Crystal; Theory; Interface energy [J/m²]
PdCu3/4H-SiC (000-1); ML-r2SCAN meta-GGA; 1.29
PdCoO2/ZnO (000-1); ML-r2SCAN meta-GGA; -0.07
Cu2As/AlGaN2 (000-1); ML-r2SCAN meta-GGA; 1.65
Ca5Si3/4H-SiC (000-1); ML-r2SCAN meta-GGA; 1.57
Zr2Si/GaN (000-1); ML-r2SCAN meta-GGA; -1.06
TiTe/GaN (000-1); ML-r2SCAN meta-GGA; -0.86
Au3Zn/Ge (100); ML-r2SCAN meta-GGA; 0.57
PtSn/InGaAs2 (001); ML-r2SCAN meta-GGA; 0.83
PtTe2 on InAs(001); ML-r2SCAN meta-GGA; 0.57
CaPb3/c-BN (001); ML-r2SCAN meta-GGA; 3.87
V2B3/BP (001); ML-r2SCAN meta-GGA; 2.25
RhIn on ZnTe(110); ML-r2SCAN meta-GGA; 0.86
NiAl/3C-SiC (110); ML-r2SCAN meta-GGA; 2.50
Y3Ge5/CdTe (110); ML-r2SCAN meta-GGA; -0.23
Ni3Si/BeTe (001); ML-r2SCAN meta-GGA; 1.52
ZrRuSi/ZnSe (001); ML-r2SCAN meta-GGA; 0.37
WSi2/β-Ga2O3 (100); ML-r2SCAN meta-GGA; 1.35
ScPt/ZnO (0001); ML-r2SCAN meta-GGA; -3.50
Ti2Pd3/6H-SiC (000-1); ML-r2SCAN meta-GGA; 1.51
TaPd2/ZnO (0001); ML-r2SCAN meta-GGA; -0.29
Mg2Cu/InGaAs2 (110); ML-r2SCAN meta-GGA; 0.15
CoSi/AlSb (001); ML-r2SCAN meta-GGA; 1.54
LaGe/N-terminated diamond (100); ML-r2SCAN meta-GGA; 1.80
LaCu2 on ZnS(001); ML-r2SCAN meta-GGA; -1.78